Formula; Space group; Theory; CB spin-splitting coefficient α [eV Å]
C10H18MgO9; C2/c, no. 15; ML-r2SCAN + SOC; 0.0000
ordered Al0.5Ga1.5SnS4; Pm, no. 6; ML-r2SCAN + SOC; 0.1760
MgPt2GeSeS3; P1, no. 1; ML-r2SCAN + SOC; 0.3340
CsSc2SbTe8S12; P2_1/c, no. 14; ML-r2SCAN + SOC; 0.0000
K2ScCrSe4; P2/m, no. 10; ML-r2SCAN + SOC; 0.0000
CaDy2O4; I4_1, no. 80; ML-r2SCAN + SOC; 0.0660
(S10H6)(S8H4N2); P-1, no. 2; ML-r2SCAN + SOC; 0.0000
GaPaGeO6; P-31c, no. 163; ML-r2SCAN + SOC; 0.0000
KRbLiAlAs2; Cm, no. 8; ML-r2SCAN + SOC; 0.0793
RaAl2SiS6; C2/c, no. 15; ML-r2SCAN + SOC; 0.0000
CsRb2Ce3Se12; P2/m, no. 10; ML-r2SCAN + SOC; 0.0000
C8H4O6Pu; C2/c, no. 15; ML-r2SCAN + SOC; 0.0000
Ba6RhN2I3; C2/m, no. 12; ML-r2SCAN + SOC; 0.0000
Sr4SBr6; P4_2/nmc, no. 137; ML-r2SCAN + SOC; 0.0000
C18H17F3N2; P23, no. 195; ML-r2SCAN + SOC; 0.0496
ordered BaTe0.5Se0.5; Pm, no. 6; ML-r2SCAN + SOC; 0.0885
Ga6S7; P2_1/m, no. 11; ML-r2SCAN + SOC; 0.0000
Rb3AlH6; Pnma; ML-r2SCAN + SOC; 0.0000
Pb2ClF7; I4_1/a, no. 88; ML-r2SCAN + SOC; 0.0000
AgNbWO6; P-31c, no. 163; ML-r2SCAN + SOC; 0.0000
tricalcium tungstate (Ca3WO6); R-3, no. 148; ML-r2SCAN + SOC; 0.0000
SnTe2PbSe2N4; P2_12_12_1, no. 19; ML-r2SCAN + SOC; 0.4955
Rb3BaSrPaS6; C2/m, no. 12; ML-r2SCAN + SOC; 0.0000
MgBeSe2; P2/m, no. 10; ML-r2SCAN + SOC; 0.0000
CaBi2O4; Imma, no. 74; ML-r2SCAN + SOC; 0.0000
MgAl6O10; Cm; ML-r2SCAN + SOC; 0.0347
Mg2ZrO4; P4322; ML-r2SCAN + SOC; 0.0697
C4H4FNOS; P2_1/c, no. 14; ML-r2SCAN + SOC; 0.0000
BaSrZrS4; P2_1/m, no. 11; ML-r2SCAN + SOC; 0.0000
NaSbTe2; Pnma, no. 62; ML-r2SCAN + SOC; 0.0000
ZnSiWO6; P-31c, no. 163; ML-r2SCAN + SOC; 0.0000
Cs4Rb5Si2AgCl16; C2/c, no. 15; ML-r2SCAN + SOC; 0.0000